Task: estimate the ML-r²SCAN with HSE06 band edges result for a silicon-for-gallium substitution (SiGa) in Ca$_3$Ga$_2$P$_4$ in C2/c (in the growth that favours it most) (remark: further charges may be stable).
Answer: formation energy with Fermi level in mid gap 0.69 eV